Properties predicted by machine learning for materials that may not exist (not calculations)

ML-r²SCAN run on tetragonal HoKSb2 (#129) (remark: 4f levels left out) finished: estimated band gap = 0.00 eV